Estimates, from a fitted model

Columns: ML-estimated shear modulus [GPa]; ML-estimated mean atomic volume [Å^3]; ML-estimated elastic modulus [GPa]
orthorhombic Pt<sub>2</sub>PbB<sub>2</sub> (Cmmm, #65) = 48, 14.29, 129
Ba<sub>2</sub>Ca<sub>3</sub>YO<sub>7</sub> = 57, 16.33, 143
Ti3Si0.6Sn0.4C2 = 130, 12.50, 305
Li3FeF6 = 33, 10.23, 81
Ti<sub>2</sub>Nb<sub>3</sub> = 29, 17.79, 77
AlIn<sub>5</sub>P<sub>6</sub> = 35, 24.5, 90
Al<sub>2</sub>Rh = 80, 14.73, 206
CoTaO₄ = 100, 10.87, 257
Li<sub>3</sub>NiPSiO<sub>7</sub> = 53, 9.97, 134
In<sub>0.06</sub>Ga<sub>1.94</sub>O<sub>3</sub> = 79, 10.54, 215
MnFeNb<sub>4</sub>O<sub>12</sub> = 68, 11.53, 179
SrCa<sub>3</sub>Ge<sub>2</sub> = 24, 29.4, 56
BaFeCrS<sub>4</sub> = 25, 21.9, 63
Zr0.04Sn0.96O2 = 100, 11.87, 259
Rb3Nd2Hf2I3O16 = 33, 16.73, 83
cubic TaHfV (Im-3m, #229) = 40, 18.34, 106
LuB = 75, 15.62, 183
Ba3Al2(TiO4)3 = 58, 13.72, 154
V<sub>2</sub>Ge<sub>0.41</sub>As<sub>0.59</sub>N = 100, 11.83, 244
Ta3Ga5 = 80, 16.20, 212
Nb0.16Zr0.84C0.94 = 180, 12.86, 423
Ce<sub>5</sub>MnSi<sub>3</sub> = 31, 25.0, 78
TaLa = 25, 26.8, 67
Zr<sub>0.6</sub>Sc<sub>0.4</sub> = 33, 23.6, 86